Surrogate-model predictions

- orthorhombic Sn₂Zr₂O₇ [Immm, no. 71]: ML-r2SCAN+rVV10 CBM effective mass 0.91 m_0
- rhombohedral BiKTe₂ [R-3m, no. 166]: ML-r2SCAN+rVV10 CBM effective mass 0.194 m_0
- AlSiTe [R-3m]: ML-r2SCAN+rVV10 CBM effective mass 0.56 m_0
- triclinic TiRbSe₂S [P-1, no. 2]: ML-r2SCAN+rVV10 CBM effective mass 1.78 m_0